Estimated by a model fitted to DFT

[estimated r2SCAN+rVV10] cubic PbS(110) grown on cubic Li2S(110): ideal work of separation (W_sep) = 0.8 J m⁻²
[estimated r2SCAN+rVV10] Mo(110) on a Pt-terminated PtCoO2(0001) substrate (remark: this method has passed no lab check, and failed one on pairs that react): separation work = 6.6 J m⁻²
[estimated r2SCAN+rVV10] bcc Cs(110) grown on C49 ZrSi2(001): ideal work of separation (W_sep) = 0.7 J m⁻²
[estimated r2SCAN+rVV10] antifluorite Ir2P(100) grown on body-centered cubic K(100): ideal work of separation (W_sep) = 1.6 J m⁻²
[estimated r2SCAN+rVV10] Co(0001) on a Ti-terminated CaTiO3(010) substrate (remark: this method failed a lab check: a work of adhesion's change between two substrates): separation work = 1.6 J m⁻²
[estimated r2SCAN+rVV10] orthorhombic Rb2Se3(110) grown on rhombohedral InSe(0001): ideal work of separation (W_sep) = 0.2 J m⁻²
[estimated r2SCAN+rVV10] cubic LaH2(110) grown on cubic V3Sb(110): ideal work of separation (W_sep) = 2.5 J m⁻²
[estimated r2SCAN+rVV10] B1 KF(100) grown on orthorhombic Sn2S3(001): ideal work of separation (W_sep) = 0.2 J m⁻²